{"compound": "Mg2GeO4", "space_group": "Imma", "system": "point defect Al_Ge", "method": "ML-r2SCAN with HSE06 band edges", "remark": "further charges may be stable", "ε(0/−) − Ev [eV]": 1.67}
{"compound": "chalcopyrite InGaSb2", "system": "point defect N_Sb", "method": "ML-r2SCAN+rVV10 with HSE06 band edges", "remark": "further charges may be stable", "ε(0/−) − Ev [eV]": 0.70}
{"compound": "CoBiC3O3", "space_group": "I41/amd", "system": "point defect Bi_i", "method": "ML-DD-RSH-CAM", "remark": "further charges may be stable", "ε(0/−) − Ev [eV]": 2.64}
{"compound": "MoSrO4", "space_group": "I41/a", "system": "point defect H_i", "method": "ML-HSE06", "remark": "further charges may be stable", "ε(0/−) − Ev [eV]": 4.84}